Estimates, from a fitted model

Columns: ML-estimated band-gap energy [eV]; ML-estimated Debye temperature [kelvins]
Ba0.018Sr0.3Ca0.282MoPb0.4O4 | 3.50 312
Cs2SnBr3F3 | 3.52 129
Nb0.5Ta0.5Cu3Se4 | 2.18 222
Bi2CrBr2O11 | 2.68 239
monoclinic Be0.1Cd0.9AgAsS3 [C2/c] | 2.15 199
TiSeO5 | 3.29 429
monoclinic Li2Al2SiSe6 [Cc] | 3.61 259
BaAg2GeTe4 | 0.93 146
Br0.4Cl3.6O5Sr3Ti2 | 3.17 306
VH3CS3F6 | 2.62 222
Li0.92Na0.08InS2 | 3.44 279
Rb3Ta2PS11 | 2.25 183
Tl2MnP2S6 [Pna21] | 2.39 184
Hf0.3Zr0.7Se2 | 1.01 209
K2Nb0.01Ti0.99As2S6 | 1.46 231
W3RhSe8 | 0.76 211
ZnHfN2 | 2.69 412
Tl0.9In0.1PbI3 | 2.16 100
AuAlTe2 | 1.62 174
OBr2 | 2.07 137
cubic Cs3TeF [Pm-3m] | 3.38 133
Co(PSe2)2 | 1.41 192
FeGa2.9Al0.1 | 0.41 406
Zn0.4Mg0.6O | 5.32 690